ML estimates for known or invented materials (not first-principles results):

Ni₂PtS₄ (Imma)
functional: ML-r2SCAN
ρ: 6.38 g cm⁻³